Estimated by a model fitted to DFT

{"compound": "monoclinic HfO2", "space_group": "P21/c", "system": "Ba on Hf's site next to interstitial O", "method": "ML-predicted HSE06", "complex binding energy (EF at midgap, positive means attraction) [eV]": 0.25}